Machine-learning estimates, not calculations

ML-predicted HSE06 run on monoclinic HfO2, In on Hf's site next to Nb on Hf's site (remark: shallow levels aren't counted) finished: transition level above valence band (0/-1) = 4.02 eV
ML-HSE06 run on monoclinic ZrO2 in P21/c, Be_i defect in the first coordination shell of the F_O substitutional defect (remark: shallow levels aren't counted) finished: +3/+1 thermodynamic level (from VBM) = 4.03 eV
ML-estimated HSE06 run on 4H-SiC, Cl on the C sublattice in the first coordination shell of F occupying one C site (remark: shallow levels aren't counted) finished: +3/+2 ionization level above the VBM = 1.5 eV
ML-estimated HSE06 run on molybdenite (MoS2) in P63/mmc, P-on-S substitution directly beside the Al_Mo substitutional defect (remark: shallow levels aren't counted) finished: position of the -1/-2 level above the VBM = 0.54 eV
ML-estimated HSE06 run on zircon (ZrSiO4), one N atom in place of a host O atom as a nearest neighbour of Ga on the Zr sublattice (remark: shallow levels aren't counted) finished: transition level above valence band (+4/+3) = 1.06 eV
estimated HSE06 run on wurtzite AlN in P63mc, nearest-neighbor pair of a Li_Al substitution and As at an Al site (remark: shallow levels aren't counted) finished: +1/0 level, VBM-referenced = 0.92 eV
ML-HSE06 run on InGaZnO4 in P2/m, Fe in place of one Zn atom paired with an O atom at an interstitial site, an ordered alloy (remark: shallow levels aren't counted) finished: transition level above valence band (+2/+1) = 0.31 eV
surrogate HSE06 run on alpha-Al2O3 in R-3c, complex of Be at an Al site and Li replacing an Al atom (remark: shallow levels aren't counted) finished: position of the +2/+1 level above the VBM = 0.36 eV
surrogate HSE06 run on β-Si3N4, nearest-neighbor pair of tin at a silicon site and magnesium at a silicon site (remark: shallow levels aren't counted) finished: transition level above valence band (0/-1) = 0.83 eV
ML-estimated HSE06 run on 2H-WS2, F at a site normally held by S with the O_S substitutional defect as its nearest neighbour (remark: shallow levels aren't counted) finished: +1/0 ionization level above the VBM = 0.68 eV
ML-estimated HSE06 run on bixbyite Y2O3, 1NN complex of B occupying one Y site with the P-on-O substitution (remark: shallow levels aren't counted) finished: location of ε(+7/+5) above the valence band edge = 0.79 eV
ML-predicted HSE06 run on wurtzite ZnO in P63mc, nearest-neighbour pair of Ga occupying one Zn site and the O-on-Zn substitution (remark: shallow levels aren't counted) finished: transition level above valence band (+2/+1) = 0.8 eV